Surrogate-model predictions

formula, theory, remark, result
film of YPt₃ (111) on V₃Sn (100), surrogate r²SCAN+rVV10, -, work of interfacial separation 3.65 J m-2
film of TaN (101̄0) (P6̄m2) on BaPbO₃ (121), surrogate r²SCAN+rVV10, this method failed a lab check: work of separation, work of interfacial separation 2.23 J m-2
film of WC (112̄0) on V₃B₄ (001), surrogate r²SCAN+rVV10, -, work of interfacial separation 5.63 J m-2
film of Nb₃Te (100) on ZrSi (010), surrogate r²SCAN+rVV10, -, work of interfacial separation 3.13 J m-2
film of Ir₄Si₅ (101̄) on Pt₃Ge₂ (001), surrogate r²SCAN+rVV10, -, work of interfacial separation 2.25 J m-2
film of PrB₆ (111) on TiC (100), surrogate r²SCAN+rVV10, -, work of interfacial separation 1.86 J m-2
film of YMg (100) on Lu₂WO₆ (100), surrogate r²SCAN+rVV10, this method failed a lab check: work of separation, work of interfacial separation 2.62 J m-2
film of Ti₂AlN (101̄0) on In (110), surrogate r²SCAN+rVV10, -, work of interfacial separation 1.62 J m-2
film of Ta₂AlC (0001) on AlNbO₄ (001), surrogate r²SCAN+rVV10, this method failed a lab check: work of separation, work of interfacial separation 2.28 J m-2
film of AlB₂ (101̄2) on Mo₂N (001), surrogate r²SCAN+rVV10, -, work of interfacial separation 3.38 J m-2
film of In (110) on CuAu (001), surrogate r²SCAN+rVV10, -, work of interfacial separation 2.41 J m-2
P63/mmc NiSb(0001) on R-3m Al4C3(0001), surrogate r²SCAN+rVV10, this method failed a lab check: work of separation, work of interfacial separation 2.39 J m-2
film of Zr (0001) on Ge₂Sb₂Te₅ (0001), surrogate r²SCAN+rVV10, this method failed a lab check: work of separation, work of interfacial separation 1.97 J m-2
film of Hf₃AlN (021) on Sn (101), surrogate r²SCAN+rVV10, -, work of interfacial separation 2.62 J m-2
film of Ta₂C (0001) on MgB₂ (101̄0), surrogate r²SCAN+rVV10, -, work of interfacial separation 5.72 J m-2
film of Re (101̄1) on Ag₂ZnSnS₄ (103), surrogate r²SCAN+rVV10, this method failed a lab check: work of separation, work of interfacial separation 3.32 J m-2
MgTiO₃ (0001)–Os (0001) interface, surrogate r²SCAN+rVV10, this method failed a lab check: a work of adhesion's change between two substrates, work of separation (WoS) 0.91 J m-2
P4/mmm CoPt(101) on C2/c Pd5B2(201), surrogate r²SCAN+rVV10, -, work of interfacial separation 3.33 J m-2
WO₃ (010)–Zr (0001) interface, surrogate r²SCAN+rVV10, this method failed a lab check: a work of adhesion's change between two substrates, work of separation (WoS) 3.54 J m-2
film of HfB₂ (0001) on Pt₃Ge (101), surrogate r²SCAN+rVV10, -, work of interfacial separation 5.47 J m-2
film of Mo (100) on CaBr₂ (100), surrogate r²SCAN+rVV10, this method failed a lab check: work of separation, work of interfacial separation 0.72 J m-2
film of CaBr₂ (010) on ScPdSb (100), surrogate r²SCAN+rVV10, -, work of interfacial separation 0.51 J m-2
P42/mnm SnO2(100) on I4/m CsAgO(110), surrogate r²SCAN+rVV10, -, work of interfacial separation 0.54 J m-2
film of CdTe (110) on SrTiO₃ (100), surrogate r²SCAN+rVV10, -, work of interfacial separation 0.41 J m-2
I222 Ag2BaSnS4(100) on P-421m BaS3(101), surrogate r²SCAN+rVV10, -, work of interfacial separation 0.64 J m-2
film of CrB₄ (100) on Co₂MnGa (110), surrogate r²SCAN+rVV10, -, work of interfacial separation 4.6 J m-2
Pnma LaYO3(100) on F-43m ZnTe(110), surrogate r²SCAN+rVV10, -, work of interfacial separation 1.17 J m-2
film of MgAg (110) on bcc W (110), surrogate r²SCAN+rVV10, -, work of interfacial separation 3.12 J m-2
Pm-3m CsPbF3(110) on P3221 SiO2(01-11), surrogate r²SCAN+rVV10, -, work of interfacial separation 1.97 J m-2
film of Cr₃C₂ (101) on In (101), surrogate r²SCAN+rVV10, -, work of interfacial separation 2.21 J m-2
Cmcm SrSn(010) on Pnma TiB(001), surrogate r²SCAN+rVV10, -, work of interfacial separation 1.68 J m-2
film of Ta₃Al₂C (100) on Hf₃Ge₂ (100), surrogate r²SCAN+rVV10, -, work of interfacial separation 4.87 J m-2